Q: What does ML-r2SCAN+rVV10 give for monoclinic K3SnSe3 (P2_1/c)?
A: The hole eff. mass is 1.90 m0.

Task: estimate the ML-DFT-r2SCAN result for tetragonal CuMnGaS3 (I-42d).
Answer: electron effective mass m* 0.46 m0

Q: What does ML-r2SCAN+rVV10 give for amorphous hafnium lutetium silicon oxide (Lu/(Hf+Lu+Si) = 0.41, Si/(Hf+Lu+Si) = 0.11) (remark: a learned potential made the glass)?
A: The elastic modulus (E) is 127 GPa.

Q: What does ML-DFT-r2SCAN give for monoclinic Sc3PtGe3 (C2/m)?
A: The Drude plasma energy ħΩ_p is 2.50 eV.

Q: What does ML-r2SCAN+rVV10 give for trigonal ordered ZnTe0.2S0.8 (P3m1)?
A: The rigidity modulus is 32.1 GPa.

Task: estimate the ML-r2SCAN+rVV10 result for Au(111) on top of B-terminated AlB2(10−14) (remark: this method failed a lab check).
Answer: separation work 2.41 J/m^2

Task: estimate the ML model of a dielectric-dependent hybrid + SOC result for the β-Al0.75In0.5Ga0.75O3/β-Al1.25In0.25Ga0.5O3 heterojunction, pseudomorphic on β-Al0.75Ga1.25O3(−201) (remark: this method failed a lab check).
Answer: valence band offset (β-Al0.75In0.5Ga0.75O3 relative to β-Al1.25In0.25Ga0.5O3) 0.46 eV

Task: estimate the ML-r2SCAN+rVV10 result for non-crystalline Y0.68Zr0.21Hf0.11O1.66 (remark: a learned potential made the glass).
Answer: mass density (ρ) 5.71 g/cm³

Task: estimate the ML-r2SCAN with HSE06's shift result for amorphous Ga33Sn6Te61 (remark: a learned potential made the glass; this method failed a lab check).
Answer: estimated band gap energy by the Tauc method 0.80 eV

Task: estimate the ML-DFT-r2SCAN result for a rhombohedral Sr6MgPb(BO3)6(01-12) slab (R-3) (from the bulk band edges).
Answer: ionization energy 6.22 eV

Q: What does ML-r2SCAN+U+rVV10 and HSE06 give for FrTiI3 (C2/m)?
A: The static relative permittivity is 7.2.

Q: What does ML-r2SCAN+rVV10 with HSE06 band edges give for Sr(111) on top of Y2Si2O7(111)?
A: The Schottky barrier Φ_n is 1.21 eV.